Learned estimates of DFT results (not first-principles results):

With ML-DFT-r2SCAN, we obtain for a neutral vacant Sc site (Va_Sc) in Cs₃CoSc₃ (Pnma, orthorhombic) (scandium-rich environment) a defect formation energy of 1.0 eV.
Calculations on a neutral vacant Ag site (Va_Ag) in SnCuAg₂Te₄ (I4̄2m, tetragonal) (silver-rich environment) with ML-r2SCAN+rVV10 yield a defect formation energy of 0.5 eV.